We used a machine-learned model to estimate what the named method would give for every value below; these are not calculations or measurements. Some random noise has been added.

For HfO2(210) (polar orthorhombic hafnia structure) coated with TiAl(101), with 1.1e15 atoms/cm² of Si at the boundary (remark: this method failed a lab check: a work of adhesion's change between two substrates), ML-predicted r2SCAN+rVV10 gives the work of separation (relaxed, with the impurity staying on whichever surface gives the lower energy) as 1.3 J/m².
For the binding energy (neutral pair relative to its separate neutral parts, positive if bound) for the nearest-neighbour pair of vanadium at an interstitial site and substitutional Cr in germanium, the ML-predicted HSE06 value is about 2.6 eV.
The value we adopt for the ML-predicted r2SCAN dopant segregation energy of the HfGe2/Si(110) interface with substitutional C on the Si site (remark: an idealized interface) is -0.58 eV.
This section concerns the Ag_i defect attached to a vacancy decorated with two Ga on adjacent substitutional sites in silicon, whose trap binding energy (last interstitial only, all species neutral, positive if trapped) in ML-predicted HSE06 is 3.9 eV.
The ML-predicted HSE06 pair binding energy for the first-neighbour pair formed by the S_i defect and the Ca-on-Si substitution in SiGe (F-43m) (remark: all defects neutral) is 2.1 eV.
ML-predicted HSE06 neutral complex binding energy for the 1NN complex of a single Ba atom replacing Zn with Fe substituting for In in crystalline InGaZnO4, with Ga and Zn ordered in rows: 0.6 eV.
ML-predicted HSE06 predicts the pair binding energy (energy of the isolated neutral defects minus that of the neutral pair) for a pair of adjacent defects in rock-salt MgO comprising an extra O atom between lattice sites and an interstitial B atom to be 5.3 eV.
With the ML-predicted HSE06 functional, the pair dissociation energy (energy needed to split the neutral pair into isolated neutral defects) for a pair of adjacent defects in CeO2 (Fm-3m) comprising Ru on the Ce sublattice and substitutional Sc on the Ce site works out to 0.28 eV.
The incremental interstitial binding energy obtained with ML-predicted HSE06 for the complex formed when an extra Ta atom between lattice sites joins the dopant-decorated vacancy SV in Si (remark: all defects neutral) is 3.23 eV.
Result for the Cl-on-O substitution with the Fe_Cu substitutional defect as its nearest neighbour in Cu2O (Pn-3m) (remark: all defects neutral), ML-predicted HSE06 level, pair binding energy: 0.2 eV.
